These calculated values have been blurred a little, so none is exact

- bulk 2H-WS2 in #194, Cl_i diffusion, singly positive: approximate DFT-r2SCAN migration energy for two-dimensional diffusion in the (0 0 1) plane 0.57 eV
- 3C-SiC in #216, Va_Si-mediated N_Si diffusion, singly negative, unpaired electrons: 2: approximate DFT-r2SCAN migration barrier for 3D percolation 5.97 eV
- polar orthorhombic HfO2 in #29, Va_Hf-mediated Ta_Hf diffusion, triply negative: approximate DFT-HSE06 migration barrier along [0 0 1] 2.94 eV
- ZnTe in F-43m, P migration by the vacancy mechanism, zinc-blende, on Te's site, paired with a vacancy of Te, charge -1: approximate DFT-r2SCAN migration barrier for 3D percolation 2.64 eV
- BN in P63/mmc, Mg migration by the interstitial mechanism, hexagonal, charge +2: approximate DFT-HSE06 migration energy for two-dimensional diffusion in the (0 0 1) plane 0.75 eV
- ordered ferroelectric Hf0.5Zr0.5O2 in #7, Br_i diffusion, singly negative: approximate DFT-r2SCAN (remark: In r2SCAN a form with the displaced host atom further from the guest, or the host further rearranged, lies up to 0.6 eV below the lowest compact form) migration barrier along [1 0 0] 1.27 eV
- monoclinic ZrO2 in #14, Ge_i diffusion, net charge +4: approximate DFT-r2SCAN migration energy for two-dimensional diffusion in the (1 0 0) plane 2.85 eV
- rutile SnO2 in #136, Zr_i diffusion, net charge +4: approximate DFT-r2SCAN migration barrier along [0 0 1] 0.99 eV
- InGaAs2 in P-4m2, Cl migration by the interstitial mechanism, ordered zinc-blende, charge +1: approximate DFT-HSE06 migration energy for two-dimensional diffusion in the (0 0 1) plane 1.08 eV